Neural-network predictions for real and hypothetical materials.

CaPdIn4 in P4/mmm, (001) surface
functional: ML-DFT (r2SCAN)
surface energy γ: 0.77 J m⁻²

Y3Ta16InO3 in Pmn21
functional: ML-DFT (r2SCAN)
plasma frequency: 2.46 eV

Pb3GeTe4 in P4/mmm, (103) slab, from the bulk band edges
functional: ML-DFT (r2SCAN)
VBM depth below vacuum: 4.35 eV

Fm-3m Al(100) on Fm-3m Li2O(111)
functional: ML-r²SCAN+rVV10
remark: this method failed a lab check
work of separation (WoS): 0.45 J m⁻²